Approximate values: calculated results with some random noise added.

The approximate r2SCAN meta-GGA value of the metastable (1−/0) charge transition level above the VBM for Be on Ga's site next to a vacancy of Ga in beta-Ga2O3 (C2/m) (remark: Be_Ga–v_Ga(0) can rearrange into a lower defect; Be_Ga–v_Ga can rearrange into a lower defect) is 0.1 eV.
The short answer is that the approximate HSE06 with spin–orbit coupling ΔEc (second layer relative to the first layer) for ZnS/Mg0.75Zn0.25S grown on Zn0.6875Mg0.3125S(001) is about 0.1 eV.
The migration energy barrier Em parallel to the (0 0 1) plane that approximate r2SCAN meta-GGA assigns to migration of the In(Be)–Va(Be) pair in wurtzite beryllium oxide (charge state -1) is about 2.07 eV.
In the approximate HSE06 hybrid DFT description of the (S(O)–Sn(Ga)) defect complex in β-gallium oxide, the binding energy (neutral defects, positive if bound) is about -0.46 eV.
The short answer is that the approximate HSE06 hybrid DFT (2−/1−) charge transition level below the CBM for the (Mg(Hf)–W(Hf)) defect complex in HZO (No. 7, chemically ordered alloy) is about 1.4 eV.
Result for a HfO2(001) [Pbca]/SrO2(001) [I4/mmm] stack, approximate r²SCAN+rVV10 with HSE06 band edges level, ΔEc (film relative to the substrate): about 0.6 eV.
With exchange and correlation described by approximate r2SCAN meta-GGA, the binding energy (S(O)^2+ + Va(Si)^0 → (S(O)–Va(Si))^2+, positive if bound) for the (S(O)–Va(Si)) defect complex in alpha-quartz silica (remark: S_O(+2) may not be converged; the host may rearrange around S_O(+2)) is about 12.73 eV.
With exchange and correlation described by approximate r²SCAN+rVV10 with HSE06 band edges, the ΔEc (top layer relative to the bottom layer) for 1L-MoTeS/1L-HfSeS is about 0.1 eV.
